Estimated by a model fitted to DFT

ML-predicted r2SCAN+rVV10 gives hcp erbium(10-10) grown on trigonal thulium oxysulfide (01-11) (remark: this method failed a lab check: work of separation) a work of separation (WoS) of 2.3 J/m2.
ML-predicted r2SCAN+rVV10 gives hexagonal strontium(10-11) grown on phase III potassium nitrate (11-20) (remark: this method failed a lab check: work of separation) a work of separation (WoS) of 1.2 J/m2.